Surrogate-model predictions (not calculations)

[ML-DFT-r2SCAN] Ca₁₂Fe₂W₃C₄ in P2₁/m: magnitude of the spin polarization at the Fermi level = 1.7 %